Machine-learning estimates, not calculations

| Crystal | Space group | Case | Functional | Result |
|---|---|---|---|---|
| monoclinic ZrO2 | P21/c | Li on Zr's site next to Y on Zr's site | ML-estimated DFT-HSE06 | binding energy (Fermi level at the conduction band minimum, positive if bound) -0.39 eV |
| tungstenite (WS$_{2}$) | #194 | potassium–potassium complex (K$_\text{i}$–K$_\text{i}$) | ML-estimated DFT-HSE06 | binding energy (K$_\text{i}^{+1}$ + K$_\text{i}^{+1}$ ⇌ (K$_\text{i}$–K$_\text{i}$)$^{+2}$, positive if bound) -0.38 eV |
| diamond-cubic Ge | - | oxygen–sodium complex (O$_\text{i}$–Na$_\text{Ge}$) | estimated DFT-HSE06 | binding energy (neutral defects, positive if bound) 1.04 eV |
| HfO2 | Pca21 | La on Hf's site next to P on Hf's site | ML-predicted DFT-HSE06 | binding energy (neutral defects, positive if bound) 4.48 eV |
| cubic BAs | #216 | nitrogen–carbon complex (N$_\text{i}$–C$_\text{B}$) | surrogate DFT-HSE06 | binding energy (C$_\text{B}^{+1}$ + N$_\text{i}^{-1}$ ⇌ (C$_\text{B}$–N$_\text{i}$)$^{0}$, positive if bound) 1.62 eV |
| HfZrO4 | Pc | As on Hf's site next to La on Hf's site, an ordered alloy | surrogate DFT-HSE06 | binding energy (neutral defects, positive if bound) 3.54 eV |
| c-Si | - | cobalt–tellurium complex (Co$_\text{i}$–Te$_\text{Si}$) | estimated DFT-HSE06 | binding energy (Te$_\text{Si}^{0}$ + Co$_\text{i}^{0}$ ⇌ (Te$_\text{Si}$–Co$_\text{i}$)$^{0}$, positive if bound) 0.45 eV |
| wurtzite GaN | P63mc | P on Ga's site next to Si on Ga's site | surrogate DFT-HSE06 | binding energy (P$_\text{Ga}^{0}$ + Si$_\text{Ga}^{+1}$ ⇌ (P$_\text{Ga}$–Si$_\text{Ga}$)$^{+1}$, positive if bound) 0.33 eV |
| 2H-WSe2 | P63/mmc | Ga on Se's site next to interstitial Be | surrogate DFT-HSE06 | binding energy (Ga$_\text{Se}^{-1}$ + Be$_\text{i}^{+2}$ ⇌ (Ga$_\text{Se}$–Be$_\text{i}$)$^{+1}$, positive if bound) 1.5 eV |
| InGaZnO$_{4}$ | #10 | fluorine–barium complex (F$_\text{O}$–Ba$_\text{Ga}$), ordered alloy phase | estimated DFT-HSE06 | binding energy (Fermi level at the conduction band minimum, positive if bound) 0.95 eV |
| α-quartz SiO$_{2}$ | - | oxygen–magnesium complex (O$_\text{i}$–Mg$_\text{Si}$) | ML-DFT-HSE06 | binding energy (Mg$_\text{Si}^{-2}$ + O$_\text{i}^{-2}$ ⇌ (Mg$_\text{Si}$–O$_\text{i}$)$^{-4}$, positive if bound) -2.44 eV |
| zinc-blende SiGe | - | antimony–silver complex (Sb$_\text{Si}$–Ag$_\text{Si}$), ordered alloy phase | surrogate DFT-HSE06 | binding energy (Ag$_\text{Si}^{-1}$ + Sb$_\text{Si}^{+1}$ ⇌ (Ag$_\text{Si}$–Sb$_\text{Si}$)$^{0}$, positive if bound) 0.3 eV |
| wurtzite ZnO | P63mc | C on O's site next to interstitial Zn | surrogate DFT-HSE06 | binding energy (neutral defects, positive if bound) 2.67 eV |
| 4H-SiC | - | nitrogen–molybdenum complex (N$_\text{C}$–Mo$_\text{Si}$) | ML-DFT-HSE06 | binding energy (Mo$_\text{Si}^{-1}$ + N$_\text{C}^{+1}$ + e⁻ ⇌ (Mo$_\text{Si}$–N$_\text{C}$)$^{-1}$, positive if bound) 1.31 eV |
| corundum (Al$_{2}$O$_{3}$) | - | chromium–germanium complex (Cr$_\text{i}$–Ge$_\text{Al}$) | surrogate DFT-HSE06 | binding energy (Fermi level at the conduction band minimum, positive if bound) 1.02 eV |
| rutile TiO2 | P42/mnm | Sb on Ti's site next to interstitial Li | surrogate DFT-HSE06 | binding energy (Sb$_\text{Ti}^{+1}$ + Li$_\text{i}^{+1}$ ⇌ (Sb$_\text{Ti}$–Li$_\text{i}$)$^{+2}$, positive if bound) -0.06 eV |